Estimates, from a fitted model

ML-estimated thermal conductivity [W/m·K]
In₃Ga₅O₁₂: 11.0
FeAs0.5P0.5: 5.8
CdAg₃Sb₃Se₇: 0.357
Be₂.₈Co₁.₂Si₂O₉H₂: 4.63
GaP₀.₂Sb₀.₈: 7.3
monoclinic Ba₄ErEu₃O₁₀ [Cm]: 2.03
SnTe₅: 4.67
tetragonal SrVSeO [P4/nmm]: 3.12
Cu3NbTe3.9Se0.1: 2.90
Cd₄SnS₆: 1.47
Ta₄.₇Ti₃.₃O₀.₀₂: 11.8
SrNaPSe4: 0.98
sodium gadolinium double tungstate: 2.93
Nb0.37V0.63Se2: 2.90
BiLiSn: 17.6
SrS2O7: 1.66
NaBeP: 14.6
ZnAsSe₃: 1.29
LiY0.6Lu0.4F4: 4.26
Sr2PN3: 3.56
SrSm₂Dy₆Mg₃Se₁₆: 1.21
NBr₇: 0.97
Na₃PSe₃: 0.95
SiTe₃Mo: 1.66